# Predictions of a model fitted to DFT for known or invented materials (not first-principles results)

We ran ML-r2SCAN with HSE06 band edges on V2Ga5 deposited on AlAs(001) (remark: this method failed a lab check) and found that its Φ_Bn is 0.9 eV. When Fe3Si on Si(111), with segregated Ir is calculated with ML-r2SCAN with HSE06 band edges (remark: this method failed a lab check), the Φ_Bn is 0.5 eV. When TiCu2Al deposited on diamond(001) is calculated with ML-r2SCAN with HSE06 band edges (remark: this method failed a lab check), the Φ_Bn is 4.1 eV. When NbNi3 on β-Ga2O3(010) is calculated with ML-r2SCAN with HSE06 band edges (remark: this method failed a lab check), the Φ_Bn is 0.5 eV. When Hf2Ga3 deposited on BeTe(001) is calculated with ML-r2SCAN with HSE06 band edges (remark: this method failed a lab check), the Φ_Bn is 1.8 eV. We ran ML-r2SCAN with HSE06 band edges on Nb3Ge deposited on 4H-SiC(000-1) (remark: this method failed a lab check) and found that its Φ_Bn is 1.4 eV. When Re deposited on Si(111), with Ge segregated at the interface is calculated with ML-r2SCAN with HSE06 band edges (remark: this method failed a lab check), the Φ_Bn is 0.5 eV. We ran ML-r2SCAN with HSE06 band edges on VPt2 deposited on 6H-SiC(000-1) (remark: this method failed a lab check) and found that its Φ_Bn is 0.9 eV. When MoNi3 deposited on Ga2AsP(001) is calculated with ML-r2SCAN with HSE06 band edges (remark: this method failed a lab check), the Φ_Bn is 1.1 eV. When Sc3CoC4 deposited on diamond(001) is calculated with ML-r2SCAN with HSE06 band edges (remark: this method failed a lab check), the Φ_Bn is 4.0 eV. We ran ML-r2SCAN with HSE06 band edges on Pt2Si on AlGaN2(0001) (remark: this method failed a lab check) and found that its Φ_Bn is 1.9 eV. When PdBi2 deposited on H-terminated diamond(001) is calculated with ML-r2SCAN with HSE06 band edges (remark: this method failed a lab check), the Φ_Bn is 4.9 eV. When ScPd deposited on diamond(001) is calculated with ML-r2SCAN with HSE06 band edges (remark: this method failed a lab check), the Φ_Bn is 4.3 eV. We ran ML-r2SCAN with HSE06 band edges on Pt3Pb deposited on InAlAs2(110) (remark: this method failed a lab check) and found that its Φ_Bn is 0.6 eV. We ran ML-r2SCAN with HSE06 band edges on Ta2B on diamond(111) (remark: this method failed a lab check) and found that its Φ_Bn is 4.1 eV. When RhIn on Si(110), with segregated O is calculated with ML-r2SCAN with HSE06 band edges (remark: this method failed a lab check), the Φ_Bn is 0.7 eV. We ran ML-r2SCAN with HSE06 band edges on RhPb on InAlAs2(001) (remark: this method failed a lab check) and found that its Φ_Bn is 0.6 eV. We ran ML-r2SCAN with HSE06 band edges on VN deposited on 3C-SiC(110) (remark: this method failed a lab check) and found that its Φ_Bn is 0.7 eV. When MgY on H-terminated diamond(110) is calculated with ML-r2SCAN with HSE06 band edges (remark: this method failed a lab check), the Φ_Bn is 4.5 eV. When Zr3Ir deposited on Si(001), with Mo segregated at the interface is calculated with ML-r2SCAN with HSE06 band edges (remark: this method failed a lab check), the Φ_Bn is 0.2 eV. When TiIr3 deposited on In2AsP(001) is calculated with ML-r2SCAN with HSE06 band edges (remark: this method failed a lab check), the Φ_Bn is 0.1 eV. When Nb3Au2 deposited on diamond(110) is calculated with ML-r2SCAN with HSE06 band edges (remark: this method failed a lab check), the Φ_Bn is 4.4 eV. When Y2In deposited on Cd2SeTe(001) is calculated with ML-r2SCAN with HSE06 band edges (remark: this method failed a lab check), the Φ_Bn is -0.3 eV. When MgGa2 deposited on 3C-SiC(110) is calculated with ML-r2SCAN with HSE06 band edges (remark: this method failed a lab check), the Φ_Bn is 0.7 eV.